Estimates for ideal, clean interfaces

According to ML-predicted r2SCAN+rVV10, a tetragonal NbPd<sub>3</sub>(101)/orthorhombic FeAl<sub>6</sub>(111) stack has an interfacial work of separation of 3.86 J/m^2.
According to ML-predicted r2SCAN+rVV10, TiAl(101) on C(111) (diamond structure) (remark: this method failed its lab check) has an interfacial work of separation of 2.19 J/m^2.
At the ML-predicted r2SCAN+rVV10 level, a cubic Th(110)/orthorhombic Fe<sub>3</sub>Al<sub>2</sub>Si<sub>4</sub>(010) stack shows an interfacial work of separation of 3.38 J/m^2.
At the ML-predicted r2SCAN+rVV10 level, a cubic Cu(111)/cubic Ta(111) stack shows an interfacial work of separation of 3.56 J/m^2.
At the ML-predicted r2SCAN+rVV10 level, a cubic NiAl(110)/rhombohedral NaInSe<sub>2</sub>(10-11) stack (remark: this method failed a lab check: work of separation) shows an interfacial work of separation of 0.57 J/m^2.
According to ML-predicted r2SCAN+rVV10, Fd-3m LiZn(100) on P-3m1 PtS2(0001) (remark: this method failed a lab check: work of separation) has an interfacial work of separation of 1.09 J/m^2.
According to ML-predicted r2SCAN+rVV10, a tetragonal In(101)/cubic LaMg<sub>2</sub>(111) stack has an interfacial work of separation of 2.27 J/m^2.
According to ML-predicted r2SCAN+rVV10, a trigonal HfTe<sub>2</sub>(0001)/tetragonal TaO<sub>2</sub>(100) stack has an interfacial work of separation of 0.39 J/m^2.